{"formula": "CuAl₂SnO₆ (copper aluminum tin oxide)", "sg": "P1, triclinic", "xc": "ML-r²SCAN", "electron effective mass m* [m0]": 10.1}